Crystal  Space group  Method  Remark  Result
cubic Cs2TeCl6(100)/cubic CaO(100) junction  -  ML-r2SCAN+rVV10  this method failed a lab check  work of separation 0.2 J/m²
Ac5Co5Ni4C6(001) surface  Pmm2  ML-RPBE  -  adsorption energy of C by RPBE 2.5 eV